Rough figures, taken from calculations and perturbed at random.

The short answer is that the approximate HSE06 with spin–orbit coupling VBM of GaAs0.3125P0.6875 relative to In0.3125Al0.6875As for GaAs0.3125P0.6875/In0.3125Al0.6875As on GaAs(001) is about 0.0 eV.
We report the approximate HSE06 with spin–orbit coupling VBM of In0.3125Al0.625Ga0.0625Sb relative to AlSb for the In0.3125Al0.625Ga0.0625Sb–AlSb heterointerface (substrate: GaSb(001)) as 0.42 eV.
The approximate HSE06 with spin–orbit coupling functional places the VBM of Al0.75Ga0.25P0.4375Sb0.5625 relative to AlAs0.3125Sb0.6875 for the Al0.75Ga0.25P0.4375Sb0.5625–AlAs1−xSbx (x = 0.6875) heterointerface (substrate: InP(001)) at about -0.02 eV.
The approximate HSE06 with spin–orbit coupling VBM of AlAs0.5Sb0.5 relative to InAs for the AlAs1−xSbx (x = 0.5)–InAs heterointerface (substrate: GaSb(001)) is -0.10 eV.
